Surrogate-model predictions

Compound; Space group; System; Functional; Remark; Transition level ε(+1/+2) measured from the VBM [eV]
carbon; No. 227; Ni_i–K_i center; ML-estimated hybrid DFT (HSE06); shallow levels aren't counted; 1.03